Predictions of a model fitted to DFT for known or invented materials.

CuPd (110)/CaTiO$_3$ (100) (orthorhombic perovskite type) / ML-r²SCAN+rVV10 with HSE06 band edges / barrier height Φ$_{Bn}$ 0.45 eV
Mo(110) on SrF2(110) (fluorite structure) / ML-r²SCAN+rVV10 with HSE06 band edges / barrier height Φ$_{Bn}$ 3.02 eV
Sn (100)/MgF$_2$ (110) (rutile type) / ML-r²SCAN+rVV10 with HSE06 band edges / barrier height Φ$_{Bn}$ 2.65 eV
Na (110)/MgO (001) (rock salt type) / ML-r²SCAN+rVV10 with HSE06 band edges / barrier height Φ$_{Bn}$ 2.47 eV
Ni (111)/LaInO$_3$ (010) (orthorhombic perovskite type) / ML-r²SCAN+rVV10 with HSE06 band edges / barrier height Φ$_{Bn}$ 1.99 eV
Mo (110)/ZnTiO$_3$ (0001) (ilmenite type) / ML-r²SCAN+rVV10 with HSE06 band edges / barrier height Φ$_{Bn}$ 1.08 eV
Re (0001)/La$_2$O$_3$ (0001) (A-type sesquioxide type) / ML-r²SCAN+rVV10 with HSE06 band edges / barrier height Φ$_{Bn}$ 1.87 eV
Pb (111)/Zr-terminated SrZrO$_3$ (010) (orthorhombic perovskite type) / ML-r²SCAN+rVV10 with HSE06 band edges / barrier height Φ$_{Bn}$ 1.95 eV
Ni (001)/HfGeO$_4$ (001) (scheelite type) / ML-r²SCAN+rVV10 with HSE06 band edges / barrier height Φ$_{Bn}$ 2.07 eV
Ag (001)/BaO-terminated BaZrO$_3$ (001) (cubic perovskite type) / ML-r²SCAN+rVV10 with HSE06 band edges / barrier height Φ$_{Bn}$ 2.17 eV
AgMg (110)/MgTiO$_3$ (0001) (ilmenite type) / ML-r²SCAN+rVV10 with HSE06 band edges / barrier height Φ$_{Bn}$ 0.76 eV
Ag (001)/SiO$_2$ (111) (α-cristobalite structure) / ML-r²SCAN+rVV10 with HSE06 band edges / barrier height Φ$_{Bn}$ 4.58 eV
Co (0001)/HfSiO$_4$ (100) (zircon type) / ML-r²SCAN+rVV10 with HSE06 band edges / barrier height Φ$_{Bn}$ 2.77 eV
Ti (0001)/KMgF$_3$ (110) (cubic perovskite type) / ML-r²SCAN+rVV10 with HSE06 band edges / barrier height Φ$_{Bn}$ 2.60 eV
CuPd (110)/YTaO$_4$ (−111) (M′-fergusonite type) / ML-r²SCAN+rVV10 with HSE06 band edges / barrier height Φ$_{Bn}$ 2.15 eV
Nb (110)/BaO (110) (rock salt type) / ML-r²SCAN+rVV10 with HSE06 band edges / barrier height Φ$_{Bn}$ -0.13 eV
Ag (111)/CaMoO$_4$ (001) (scheelite type) / ML-r²SCAN+rVV10 with HSE06 band edges / barrier height Φ$_{Bn}$ 0.58 eV
V(110) on SrHfO3(001) (orthorhombic perovskite structure) / ML-r²SCAN+rVV10 with HSE06 band edges / barrier height Φ$_{Bn}$ 1.07 eV
V (110)/SiO$_2$ (0001) (quartz structure) / ML-r²SCAN+rVV10 with HSE06 band edges / barrier height Φ$_{Bn}$ 2.17 eV
Re (0001)/SiO$_2$ (0001) (quartz structure) / ML-r²SCAN+rVV10 with HSE06 band edges / barrier height Φ$_{Bn}$ 2.69 eV
Bi (0001)/AlN (11−20) (wurtzite type) / ML-r²SCAN+rVV10 with HSE06 band edges / barrier height Φ$_{Bn}$ 3.25 eV
Ni (111)/YPO$_4$ (100) (zircon type) / ML-r²SCAN+rVV10 with HSE06 band edges / barrier height Φ$_{Bn}$ 3.74 eV
Na (110)/CdF$_2$ (111) (fluorite type) / ML-r²SCAN+rVV10 with HSE06 band edges / barrier height Φ$_{Bn}$ -0.21 eV
V (110)/MgF$_2$ (101) (rutile type) / ML-r²SCAN+rVV10 with HSE06 band edges / barrier height Φ$_{Bn}$ 2.78 eV